Surrogate-model predictions

{"compound": "triclinic HfZrO4(101) [baddeleyite (-101)]/Ba2ZnAs2(010) interface", "method": "ML-r2SCAN+rVV10", "ideal work of separation [J m⁻²]": 0.78}
{"compound": "ZrSiO4(110)/AlSb(100) interface", "method": "ML-r2SCAN+rVV10", "ideal work of separation [J m⁻²]": 0.97}
{"compound": "FePt(001)/HfRu(110) interface", "method": "ML-r2SCAN+rVV10", "ideal work of separation [J m⁻²]": 4.87}
{"compound": "Nb2C(100)/TiRe(111) interface", "method": "ML-r2SCAN+rVV10", "ideal work of separation [J m⁻²]": 5.13}